Estimates, from a fitted model

Columns: ML-estimated lattice thermal conductivity [W/(m K)]; ML-estimated formation enthalpy [eV/atom]; ML-estimated bulk modulus [gigapascals]; ML-estimated characteristic Debye temperature [K]; ML-estimated linear expansion coefficient [ppm/K]
Ga0.89Sn0.11Pd = 1.7 -0.63 138 290 15.0
CePd3Se4 = 2.2 -0.90 91 220 12.3
Sb2Te2.6Se0.4 (R-3m) = 1.0 -0.14 39.3 170 17.3
Lu0.2Hf0.8InPd = 2.9 -0.70 130 240 11.9
Mg0.7Cu0.3 (P63/mmc) = 2.6 -0.07 54 370 22.1
NiNB3 = 45 -0.35 218 770 7.6
BaFe2As1.96P0.04Sn0.015 (I4/mmm) = 3.7 -0.63 69 300 13.9
Ag0.94InZn0.06Se2 = 0.45 -0.47 45.5 170 5.5